Machine-learning estimates, not calculations

{"formula": "zinc-blende BN", "case": "Cd–vacancy pair moving on the B sublattice, q=-4", "xc": "ML-estimated r2SCAN", "migration barrier [eV]": 3.24}
{"formula": "GaAs", "case": "O_i migration, q=-2", "xc": "estimated r2SCAN", "migration barrier [eV]": 1.76}